Properties predicted by machine learning for possibly hypothetical materials (not calculations).

Calculations on a Sr0.5Pb0.5Sn0.75Ti0.25O3/Y0.5Bi0.5Al0.25Sc0.75O3 heterostructure on a (001) PbSnO3 substrate with an ML model of a dielectric-dependent hybrid+SOC (remark: this method failed a lab check) yield a valence band offset Ev(Sr0.5Pb0.5Sn0.75Ti0.25O3) − Ev(Y0.5Bi0.5Al0.25Sc0.75O3) of -0.20 eV.
Calculations on a SrHfO3/Ba0.5Sr0.5Zr0.75Sn0.25O3 heterostructure on a (001) SrSnO3 substrate with an ML model of a dielectric-dependent hybrid+SOC (remark: this method failed a lab check) yield a valence band offset Ev(SrHfO3) − Ev(Ba0.5Sr0.5Zr0.75Sn0.25O3) of 0.09 eV.